BaAg2GaSn (P4/nmm) was studied in ML-DFT-r2SCAN, where its predicted SOC-corrected band gap equals 0.00 eV.

Within ML-DFT-r2SCAN, Sr5Hg2 (C2/c) is found to have a R at λ = 633 nm of 63.8 %.